{"formula": "Mg2HfIrO6", "sg": "Pmc2_1", "xc": "ML-DFT-r2SCAN", "shear modulus [GPa]": 77}
{"formula": "PrAl(GaO3)2", "sg": "R-3", "xc": "ML-r²SCAN+U", "shear modulus [GPa]": 82}
{"formula": "Sc3Cu4PdAu4", "sg": "F-43m", "xc": "ML-DFT-r2SCAN", "shear modulus [GPa]": 34}
{"formula": "Sr3Ag3AsP2", "sg": "P-62m", "xc": "ML-DFT-r2SCAN", "shear modulus [GPa]": 37}
{"formula": "Ir2Au3", "sg": "I4/mmm", "xc": "ML-DFT-r2SCAN", "shear modulus [GPa]": 48}
{"formula": "MoB6O12", "sg": "Pmn2_1", "xc": "ML-r²SCAN+U", "shear modulus [GPa]": 72}
{"formula": "ZrNiRh", "sg": "P4/nmm", "xc": "ML-DFT-r2SCAN", "shear modulus [GPa]": 59}
{"formula": "FeAgOsPd", "sg": "Pm", "xc": "ML-DFT-r2SCAN", "shear modulus [GPa]": 66}
{"formula": "AcLa3Sc4Te4S4", "sg": "P2_1/m", "xc": "ML-r²SCAN+rVV10", "shear modulus [GPa]": 39}
{"formula": "Na2Mg5TiSn2", "sg": "I4/mmm", "xc": "ML-DFT-r2SCAN", "shear modulus [GPa]": 19}
{"formula": "NaAsTeO6", "sg": "P-31c", "xc": "ML-DFT-r2SCAN", "shear modulus [GPa]": 40}
{"formula": "W4MoGe", "sg": "P4/nmm", "xc": "ML-DFT-r2SCAN", "shear modulus [GPa]": 142}